Q: What does ML-r²SCAN give for CaScCd2 (P4/mmm)?
A: The Debye velocity is 2.55 km/s.

Q: What does ML-r2SCAN+rVV10 give for Nb₂PdTe₆ (C2/m, No. 12)?
A: The Debye velocity is 1.71 km/s.

Q: What does ML-r²SCAN give for Hf₄NiAs (P4/mcc, No. 124)?
A: The Debye velocity is 2.45 km/s.

Q: What does ML-r²SCAN give for LaAgHfS₄ (Imma, No. 74)?
A: The Debye velocity is 2.24 km/s.

Q: What does ML-r²SCAN give for Hf3Mn2In (P4/mmm)?
A: The Debye velocity is 2.79 km/s.

Task: estimate the ML-r²SCAN result for LuRhBN (P4/nmm, No. 129).
Answer: Debye velocity 3.46 km/s

Task: estimate the ML-r2SCAN+rVV10 result for BaSrSn2Ge3Te4S9 (P-3c1).
Answer: Debye velocity 2.07 km/s

Task: estimate the ML-r²SCAN result for ordered CoAs₀.₂₅Sb₀.₇₅ (Pm, No. 6).
Answer: Debye velocity 3.20 km/s

Task: estimate the ML-r²SCAN result for ZrTi₂Nb (P3̄m1, No. 164).
Answer: Debye velocity 2.58 km/s

Q: What does ML-r2SCAN+U+rVV10 give for Sr₃Fe₂S₅Cl₂ (P1, No. 1)?
A: The Debye velocity is 2.57 km/s.

Q: What does ML-r²SCAN give for LaMg (P4/nmm, No. 129)?
A: The Debye velocity is 2.36 km/s.

Q: What does ML-r2SCAN+rVV10 give for PtCr₂Ga₆ (P3̄1m, No. 162)?
A: The Debye velocity is 2.81 km/s.